Within ML-r2SCAN meta-GGA, NiTiO3 (R-3) is found to have an orientation-averaged linear expansion coefficient α(300 K) of 7.5 ppm/°C.
the RePd–amorphous SiO$_2$ interface was studied in ML-r2SCAN meta-GGA (remark: a learned potential made the glass), where its work of adhesion W$_{ad}$ for rigid separation equals 0.43 J/m2.
Within ML-r2SCAN meta-GGA, FeSiNi$_7$Ru$_9$ (Pmn2$_1$) is found to have a plasma frequency ω$_p$ of 2.75 eV.
Within ML-r²SCAN+rVV10, Pm-3m CoAl(110) on Cmcm Sr3Sn2O7(100) (remark: this method failed a lab check) is found to have a work per unit area to separate the interface into two free surfaces of 0.89 J/m2.
Within ML-r2SCAN meta-GGA, TiNi2Ga on AlP(001) is found to have an interfacial energy per unit area (γ$_{int}$) of 0.68 J/m2.
kesterite Ag$_2$ZnSnTe$_4$ was studied in ML-HSE06+D3, where its predicted band gap equals 0.91 eV.
Zn2GeAs4 (Pnma) was studied in ML-r2SCAN meta-GGA, where its E$_f$ equals -0.14 eV/atom.
the cubic SrF$_2$(110)/cubic BaZrO$_3$(100) interface was studied in ML-r²SCAN+rVV10 (remark: this method failed a lab check), where its work per unit area to separate the interface into two free surfaces equals 1.16 J/m2.